A fitted model's guesses (not calculations):

Compound	Theory	Remark	Interface separation energy [J m⁻²]
Cd(0001) bonded to MgGa2O4(001) (spinel structure)	ML-r²SCAN+rVV10	this method failed a lab check	0.52
Ni(001) bonded to B-terminated Ta2B(001) (CuAl2 structure)	ML-r²SCAN+rVV10	this method failed a lab check	5.20
Os(0001) bonded to BaSO4(100) (baryte structure)	ML-r²SCAN+rVV10	this method failed a lab check	0.65
Au(001) bonded to WSi2(101) (molybdenum disilicide structure)	ML-r²SCAN+rVV10	this method failed a lab check	2.84